Estimates, from a fitted model

# ML-estimated thermal conductivity [W/(m K)]; ML-estimated coefficient of linear thermal expansion [10⁻⁶/K]; ML-estimated polycrystalline bulk modulus [gigapascals]; ML-estimated enthalpy of formation from the elements [eV/atom]; ML-estimated volume per atom [Å^3]
F4 Se1 W1: 1.44 23.5 15.1 -2.14 18.19
CoSn2O5: 7.7 8.0 172 -1.77 11.83
Fe5 Ni3 Sb10: 6.6 14.4 102 -0.15 18.47
Ge0.67Fe0.33Te: 1.47 14.7 38.5 -0.17 24.7
Bi1 Nd7 Ni3 O13 S2: 1.70 11.4 119 -2.81 14.67
Ce1 Pd4 Sb12: 5.2 13.1 81 -0.43 24.5
Ag₂Ir₀.₉Ru₀.₁O₃: 2.33 8.4 127 -0.57 13.06
GdMnSb: 3.56 16.0 61 -0.77 23.0
Cs2 Se3 Si1: 0.64 29.2 14.0 -1.22 36.8
Zr₀.₉₃Y₀.₀₇O₁.₉₂₆: 3.90 8.8 185 -3.81 11.56
Mn3Sb2: 2.77 25.7 43.3 -0.16 19.58
Ca1 Cu1 Er1 F5 O1: 1.98 12.8 86 -3.42 12.56
Na₀.₈O₀.₂: 70 46.7 14.2 -0.74 27.1
As22 Ba13 Ge6 Ni8: 5.7 14.5 53 -0.79 25.0
TmCrSb: 3.18 13.5 73 -0.63 21.9
Na₀.₉Sn₀.₂Se₀.₈Te₀.₁: 0.70 26.6 21.4 -1.03 27.5
ordered K₀.₅Na₁.₅O (C2/m): 3.58 28.7 45.0 -1.40 15.74
CdGeP₁.₅As₀.₅: 4.61 6.2 74 -0.17 22.8
Ag1 Cl9 I1 In3: 0.52 25.3 14.9 -1.12 29.0
CeSb₀.₀₅P₀.₉₅: 2.82 11.1 87 -1.68 26.0
Fe₂.₈Si₀.₂O₄: 5.7 10.2 186 -1.78 10.25
Ge1 I4 O12: 1.49 23.0 39.6 -0.52 14.91
Cu3 Ge1 P7: 4.22 9.1 85 -0.17 17.32
P21/c Al2PdBr8: 0.90 26.0 8.8 -1.10 32.0